According to ML-DFT-r2SCAN, Li2Mn3Au3B16 (P6/mmm) has a bulk modulus of 167 GPa. At the ML-DFT-r2SCAN level, Sc₇Ga₆Cu₂Mo₁₅ (P1) shows a bulk modulus of 156 GPa. According to ML-r2SCAN+rVV10, BaSrPH (Cc) has a bulk modulus of 36.3 GPa. At the ML-DFT-r2SCAN level, SrYbZnSiF₁₁ (Cmc2₁) shows a bulk modulus of 68 GPa. According to ML-r2SCAN+rVV10, La2InS (P4/mmm) has a bulk modulus of 63 GPa. According to ML-DFT-r2SCAN, Sc₆MnNi (Aea2) has a bulk modulus of 62 GPa. At the ML-DFT-r2SCAN level, SrCu2SiS4 (P3121) shows a bulk modulus of 67 GPa. At the ML-DFT-r2SCAN level, ZrAgInSn (P3m1) shows a bulk modulus of 88 GPa.